Bi₂SbN₃ (#38) was studied in ML-GW (G0W0 from HSE06), where its estimated least direct gap equals 1.3 eV. Within ML-hybrid DFT (HSE06), Cs₃Y₃Sb₄ (#220) is found to have an estimated least direct gap of 1.7 eV. Ba2SrO3 (Pm) was studied in ML-hybrid DFT (HSE06), where its estimated least direct gap equals 3.8 eV. Within ML-DFT (r2SCAN), BiAuP₂Se₆ (#146) is found to have an estimated least direct gap of 1.5 eV. Within ML-hybrid DFT (HSE06), CsLa2AuO4 (P-3m1) is found to have an estimated least direct gap of 3.9 eV. Within ML-hybrid DFT (HSE06), Mg₈B₅N₁₀F (#74) is found to have an estimated least direct gap of 3.9 eV. Within ML-DFT (r2SCAN), Na₃ZnRu₂W₃O₁₅ (#14) is found to have an estimated least direct gap of 0.3 eV. K₁₂Ta₅Ga₅F₁₈ (#2) was studied in ML-hybrid DFT (HSE06), where its estimated least direct gap equals 1.6 eV. Within ML-hybrid DFT (HSE06), CuMg₂GaS₄ (#82) is found to have an estimated least direct gap of 3.0 eV. Li₃Ti₂AgSe₆ (#12) was studied in ML-DFT (r2SCAN), where its estimated least direct gap equals 0.5 eV. KNaTiF6 (P63mc) was studied in ML-hybrid DFT (HSE06), where its estimated least direct gap equals 7.4 eV. AgCdYCl₆ (#163) was studied in ML-hybrid DFT (HSE06), where its estimated least direct gap equals 4.4 eV. Cs2Li4Se2O (I4/mmm) was studied in ML-hybrid DFT (HSE06), where its estimated least direct gap equals 3.5 eV. Within ML-r²SCAN+rVV10, LaDy₃Se₆ (#11) (remark: 4f levels left out) is found to have an estimated least direct gap of 1.0 eV. Within ML-hybrid DFT (HSE06), AlZr₂O₄(AsO₄) (#82) is found to have an estimated least direct gap of 5.5 eV. Within ML-r²SCAN+U+rVV10, K₂AgVCl₆ (#12) is found to have an estimated least direct gap of 1.3 eV. CsLaMnCl₆ (#149) was studied in ML-r²SCAN+U+rVV10, where its estimated least direct gap equals 4.4 eV. Within ML-hybrid DFT (HSE06), MgV₄O₈F₄ (#1) is found to have an estimated least direct gap of 2.6 eV. C2H12GaN2O11P3 (Cc) was studied in ML-hybrid DFT (HSE06), where its estimated least direct gap equals 7.1 eV. Within ML-r²SCAN+rVV10, C₈H₉PO (#14) is found to have an estimated least direct gap of 3.8 eV. Within ML-hybrid DFT (HSE06), MnSi₂B₂O₈ (#147) is found to have an estimated least direct gap of 6.3 eV. KAlTe₂ (#136) was studied in ML-r²SCAN+U, where its estimated least direct gap equals 2.3 eV. Within ML-r²SCAN+U, SrNi(SeO4)2 (R-3) is found to have an estimated least direct gap of 4.0 eV. HMnSi₂O₆ (#2) was studied in ML-r²SCAN+U, where its estimated least direct gap equals 1.9 eV.